film of ZrSi2-type HfGe₂(010) on sodalite-type Ca₄Al₆O₁₃(100); ML-r²SCAN+rVV10; shortest nearest-neighbour distance across the interface 2.01 Å
film of cubic YB₆(110) on L21 Co₂FeAl(111); ML-r²SCAN+rVV10; shortest nearest-neighbour distance across the interface 1.90 Å
film of orthorhombic MgGeN₂(010) on cubic BaTe(100); ML-r²SCAN+rVV10; shortest nearest-neighbour distance across the interface 2.71 Å
Ccce AuSn4(001) on Fddd Ag2SeO4(011); ML-r²SCAN+rVV10; shortest nearest-neighbour distance across the interface 2.21 Å
film of orthorhombic RuSb₂(010) on cubic TiN(100); ML-r²SCAN+rVV10; shortest nearest-neighbour distance across the interface 2.85 Å
film of tetragonal BaO₂(001) on ferroelectric orthorhombic HfO₂(100); ML-r²SCAN+rVV10; shortest nearest-neighbour distance across the interface 2.21 Å
film of tetragonal LaOCl(001) on rhombohedral NaRhO₂(0001); ML-r²SCAN+rVV10; shortest nearest-neighbour distance across the interface 2.75 Å
Pm-3m ZrIr3(100) on R3m InSe(0001); ML-r²SCAN+rVV10; shortest nearest-neighbour distance across the interface 2.42 Å
film of cubic NiAl(110) on cubic CrN(100); ML-r²SCAN+rVV10; shortest nearest-neighbour distance across the interface 1.94 Å
film of rhombohedral KPrS₂(10-14) on chalcopyrite AgAlTe₂(110); ML-r²SCAN+rVV10; shortest nearest-neighbour distance across the interface 2.27 Å
P4/nmm LaCuOS(001) on Fm-3m Ni(110); ML-r²SCAN+rVV10; shortest nearest-neighbour distance across the interface 2.25 Å
film of rhombohedral KLuS₂(10-14) on rhombohedral NiTiO₃(0001); ML-r²SCAN+rVV10; shortest nearest-neighbour distance across the interface 2.25 Å
P-3m1 SiTe2(01-11) on P-31m CaSb2O6(10-12); ML-r²SCAN+rVV10; shortest nearest-neighbour distance across the interface 1.71 Å
film of cubic NbC(100) on rhombohedral CdCN₂(01-12); ML-r²SCAN+rVV10; shortest nearest-neighbour distance across the interface 2.30 Å
film of cubic CdF₂(110) on cubic ZnGa₂O₄(110); ML-r²SCAN+rVV10; shortest nearest-neighbour distance across the interface 1.92 Å
R-3c CaCO3(10-14) on R-3c Al6Ge5(10-11); ML-r²SCAN+rVV10; shortest nearest-neighbour distance across the interface 1.84 Å
film of rock-salt NaI(110) on rhombohedral GeSb₂Te₄(0001); ML-r²SCAN+rVV10; shortest nearest-neighbour distance across the interface 3.46 Å
P63/m Si3N4(10-10) on R-3m AgInO2(11-20); ML-r²SCAN+rVV10; shortest nearest-neighbour distance across the interface 1.64 Å
film of tetragonal MnF₂(101) on orthorhombic FeSe₂(001); ML-r²SCAN+rVV10; shortest nearest-neighbour distance across the interface 2.02 Å
film of β-Ta₂N(0001) on orthorhombic PtO₂(100); ML-r²SCAN+rVV10; shortest nearest-neighbour distance across the interface 1.96 Å
I4/mcm CoSn2(101) on Pnnm InS(010); ML-r²SCAN+rVV10; shortest nearest-neighbour distance across the interface 2.31 Å
film of cubic CdS(111)A on orthorhombic Cd₂GeAs₄(100); ML-r²SCAN+rVV10; shortest nearest-neighbour distance across the interface 2.47 Å
film of monoclinic YNbO₄(010) on paraelectric BaAl₂O₄(0001); ML-r²SCAN+rVV10; shortest nearest-neighbour distance across the interface 1.87 Å
P-3m1 TiSe2(0001) on P63/mmc BaAgSb(0001); ML-r²SCAN+rVV10; shortest nearest-neighbour distance across the interface 3.16 Å